# Neural-network predictions for possibly hypothetical materials (not simulated directly)

ML-r²SCAN run on a-SiO2/a-HfO2 (W oxide layer, 10.9×10¹⁴ cations cm⁻²) (remark: a learned potential made the glass; this method failed a lab check; the HfO2 is largely crystalline) finished: threshold shift = -0.222 V
ML-r²SCAN run on a-SiO2/(Li,P)Ox/a-HfO2 (Li:P = 50:50 in the interlayer) (remark: a learned potential made the glass; this method failed a lab check; the HfO2 is largely crystalline) finished: threshold shift = -0.735 V
ML-r²SCAN run on a-SiO2/(Ti,Gd)Ox/a-HfO2 (Ti:Gd = 75:25 in the interlayer) (remark: a learned potential made the glass; this method failed a lab check; the HfO2 is largely crystalline) finished: threshold shift = -0.142 V
ML-r²SCAN run on stack with a mixed oxide of scandium (50%) and magnesium (50%) between amorphous SiO2 and amorphous HfO2 at a coverage of 10.9×10¹⁴ cations/cm² (remark: a learned potential made the glass; this method failed a lab check; the HfO2 is largely crystalline) finished: threshold shift = -0.258 V
ML-r²SCAN run on a-SiO2/(Pa,Pb)Ox/a-HfO2 (Pa:Pb = 75:25 in the interlayer) (remark: a learned potential made the glass; this method failed a lab check; the HfO2 is largely crystalline) finished: threshold shift = -0.320 V
ML-r²SCAN run on amorphous SiO2/HfO2 with an oxide layer of 75% B and 25% Nb (remark: a learned potential made the glass; this method failed a lab check; the HfO2 is largely crystalline) finished: threshold shift = -0.137 V
ML-r²SCAN run on a-SiO2/(Na,Pb)Ox/a-HfO2 (Na:Pb = 75:25 in the interlayer) (remark: a learned potential made the glass; this method failed a lab check; the HfO2 is largely crystalline) finished: threshold shift = -1.461 V
ML-r²SCAN run on a-SiO2/(Sc,Ca)Ox/a-HfO2 (Sc:Ca = 75:25 in the interlayer) (remark: a learned potential made the glass; this method failed a lab check; the HfO2 is largely crystalline) finished: threshold shift = -0.334 V